Values estimated by a neural network for real and hypothetical materials (not first-principles results).

* amorphous Hf49In43Mg8 oxide: ML-r2SCAN+rVV10 (remark: a learned potential made the glass) gravimetric density 8.01 g/cc
* 1L PtS2 on a TaN(100) electrode: ML-r2SCAN+rVV10 with HSE06 band edges (remark: this method failed a lab check) n-type SBH 1.13 eV